Predictions of a model fitted to DFT for real and hypothetical materials.

ML-r²SCAN gives Eu4OF6 in P42/nmc a minimum lattice thermal conductivity κ_min of 0.707 W m⁻¹ K⁻¹.